Estimates, from a fitted model

# ML-estimated formation enthalpy [eV/atom]; ML-estimated Debye temperature [K]; ML-estimated volume per atom [Å³]; ML-estimated coefficient of thermal conductivity [W/(cm K)]
Mg3Ti3SeS8: -1.5 366 19.42 0.0128
H8O8S0.3SrTe0.7: -1.4 340 9.87 0.0090
Au2Cs6F13Rb: -2.4 160 21.9 0.0060
BeP2: -0.44 675 16.01 0.379
La2InNi9 (P6/mmm, No. 191): -0.28 331 15.05 0.159
YSiO: -2.4 496 17.11 0.055
Hf5Si3: -0.8 354 18.22 0.180
LuBr3: -2.1 136 33.2 0.0148
BiO0.6Se0.4I: -0.74 134 27.5 0.0070
EuIn: -0.58 172 31.2 0.136
V2P0.35CS0.65: -0.77 611 11.43 0.156
Ta2Pd3: -0.38 300 15.69 0.276
Rb2LaZrCl9: -2.4 175 30.5 0.0060
NdMn2: -0.04 231 19.20 0.0352
KH3O2: -1.3 348 10.47 0.0212
Zn0.95Cd0.05O: -1.8 413 12.23 0.171